Output of a DFT surrogate for real and hypothetical materials (not simulated directly).

* amorphous S12Si7Se81: ML-r2SCAN+D3 (remark: a learned potential made the glass) E_form -0.02 eV/atom
* amorphous Ta0.7La0.3O2.2 on 4H-SiC: ML-r2SCAN with hybrid band edges (remark: a learned potential made the glass; this method failed a lab check) conduction band step from 4H-SiC to Ta0.7La0.3O2.2 0.39 eV
* ZrNbPt4 (space group C2/m, #12): ML-DFT (r2SCAN) G-modulus 85 GPa
* SrGdO2F (space group P-4m2, #115): ML-DFT (r2SCAN) average electron effective mass 0.55 m_0
* a-Nb0.54Zr0.35Ti0.11O2.27: ML-r2SCAN+rVV10 (remark: a learned potential made the glass) mass density (ρ) 4.76 g/cm³
* SrMoO4 (strontium molybdate) (space group I41/a, #88), C(O) center: ML-hybrid DFT (HSE06) (remark: further charges may be stable) (0/1-) level relative to the valence band maximum 3.89 eV
* junction between β-Al0.25Ga1.75O3 and β-In0.5Ga1.5O3, pseudomorphic on β-Ga2O3(001): an ML model of a dielectric-dependent hybrid with spin–orbit coupling (remark: this method failed a lab check) conduction band step from β-Al0.25Ga1.75O3 to β-In0.5Ga1.5O3 -0.53 eV
* junction between InAs and In0.625Al0.375As0.75Sb0.25, pseudomorphic on In0.8125Ga0.1875As(001): ML-HSE06 with spin–orbit coupling (remark: this method failed a lab check) conduction band step from InAs to In0.625Al0.375As0.75Sb0.25 0.56 eV
* a-Mg0.59Si0.35Y0.06O1.38: ML-DFT (r2SCAN) (remark: a learned potential made the glass) E_form -2.99 eV/atom
* a-As0.24Te0.27Se0.49: ML-r2SCAN+rVV10 (remark: a learned potential made the glass) mass density (ρ) 4.83 g/cm³
* HgTeSe2 (space group C2/m, #12): ML-hybrid DFT (HSE06) predicted band gap 0.49 eV
* CoPS (cobalt phosphosulfide) (space group Pmn21, #31), Cl(S) center: ML-r2SCAN with HSE06 band edges (remark: further charges may be stable) (0/1-) level relative to the valence band maximum 0.86 eV
* Na2ZnSiSe4 (space group I-42m): ML-hybrid DFT (HSE06) predicted band gap 2.80 eV
* AgCuZnF6 (space group C2/c): ML-r2SCAN+U predicted band gap 0.75 eV
* monolayer PbI2 on Os(0001): ML-r2SCAN+rVV10 work of adhesion W_adh for rigid separation 0.61 J m⁻²
* Ta4ClC2P (space group P1, #1): ML-DFT (r2SCAN) E_f -0.75 eV/atom
* hexagonal MoSe2(0001)/orthorhombic ZrGeTe4(010) junction: ML-r2SCAN+rVV10 with HSE06 band edges valence band step from ZrGeTe4 to MoSe2 -0.54 eV
* amorphous Al44Mg29Si15Sc12 oxide: an ML model of a learned potential mass density (ρ) 2.92 g/cm³
* C2H3CuN4Pd (space group P21/c): ML-r2SCAN+rVV10 average electron effective mass 1.88 m_0
* Mg2Zn5MoO10 (space group P21/c, #14): ML-r2SCAN+rVV10 E_f -2.05 eV/atom
* Ca2LaF8 (space group C2/m, #12): ML-DFT (r2SCAN) G-modulus 31.4 GPa
* Ni6RuZn (space group P4/mmm, #123), (101) slab: ML-DFT (r2SCAN) γ_surf 2.38 J m⁻²
* Mg2Mo3O8 (space group P63mc), interstitial H: ML-hybrid DFT (HSE06) (remark: further charges may be stable) (0/1-) level relative to the valence band maximum 2.73 eV
* a-Sn0.28Ge0.09As0.34Te0.29: ML-r2SCAN+rVV10 (remark: a learned potential made the glass) E_form 0.01 eV/atom
* a-Ge0.16Te0.45Se0.39: ML-r2SCAN+rVV10 (remark: a learned potential made the glass) E_form -0.02 eV/atom
* Mn3Ru2WS3O9 (space group I-43m, #217): ML-hybrid DFT (HSE06) predicted band gap 1.46 eV
* Hf3Mn/a-HfSiO4, with 2 interfacial O atoms per nm²: ML-DFT (r2SCAN) (remark: a learned potential made the glass) work of adhesion Wad for rigid separation 2.71 J m⁻²
* BaNbAsO6 (space group P3, #143): ML-DFT (r2SCAN) effective mass (holes) 4.0 m_0
* KPaAs2 (space group R-3m, #166): ML-hybrid DFT (HSE06) predicted band gap 1.84 eV
* TiPt8/InP(001) Schottky junction: ML-DFT (r2SCAN) interfacial energy -0.01 J m⁻²
* Ca2ZnP2 (space group Ibam, #72): ML-DFT (r2SCAN) bulk modulus K 59 GPa
* Sr7Ti6Ir2NbO24 (space group P1, #1): ML-hybrid DFT (HSE06) predicted band gap 1.26 eV